{"compound": "Nb2PtSe6 bilayer", "method": "ML-r2SCAN+rVV10", "remark": "this method failed a lab check", "work of separation [J/m²]": 0.354}
{"compound": "Nb3TeCl7 bilayer", "method": "ML-r2SCAN+rVV10", "remark": "this method failed a lab check", "work of separation [J/m²]": 0.235}
{"compound": "MoCaSO6 bilayer", "method": "ML-r2SCAN+rVV10", "remark": "this method failed a lab check", "work of separation [J/m²]": 0.384}
{"compound": "GaSiTe bilayer", "method": "ML-r2SCAN+rVV10", "remark": "this method failed a lab check", "work of separation [J/m²]": 0.255}
{"compound": "FeO(OH) bilayer", "method": "ML-r2SCAN+rVV10", "remark": "this method failed a lab check", "work of separation [J/m²]": 0.912}
{"compound": "VCl3 bilayer", "method": "ML-r2SCAN+rVV10", "remark": "this method failed a lab check", "work of separation [J/m²]": 0.199}
{"compound": "Nb2Te6I bilayer", "method": "ML-r2SCAN+rVV10", "remark": "this method failed a lab check", "work of separation [J/m²]": 0.309}
{"compound": "bilayer AgGaP2Se6", "method": "ML-r2SCAN+rVV10", "remark": "this method failed a lab check", "work of separation [J/m²]": 0.266}
{"compound": "FeI2 bilayer", "method": "ML-r2SCAN+rVV10", "remark": "this method failed a lab check", "work of separation [J/m²]": 0.216}
{"compound": "AlTe bilayer", "method": "ML-r2SCAN+rVV10", "remark": "this method failed a lab check", "work of separation [J/m²]": 0.215}
{"compound": "bilayer CuTe2I", "method": "ML-r2SCAN+rVV10", "remark": "this method failed a lab check", "work of separation [J/m²]": 0.301}
{"compound": "bilayer GeP2S6", "method": "ML-r2SCAN+rVV10", "remark": "this method failed a lab check", "work of separation [J/m²]": 0.259}
{"compound": "In2I5 bilayer", "method": "ML-r2SCAN+rVV10", "remark": "this method failed a lab check", "work of separation [J/m²]": 0.187}
{"compound": "bilayer AcGaBr", "method": "ML-r2SCAN+rVV10", "remark": "this method failed a lab check", "work of separation [J/m²]": 0.250}
{"compound": "bilayer LiU2S4", "method": "ML-r2SCAN+rVV10", "remark": "this method failed a lab check", "work of separation [J/m²]": 0.336}
{"compound": "BiNiTe4 bilayer", "method": "ML-r2SCAN+rVV10", "remark": "this method failed a lab check", "work of separation [J/m²]": 0.471}